A fitted model's guesses for possibly hypothetical materials.

Q: What does ML-r²SCAN+rVV10 give for the (11-1) surface of La2GdNb2Bi3O14 (space group P2/c)?
A: The surface energy per unit area is 0.93 J m-2.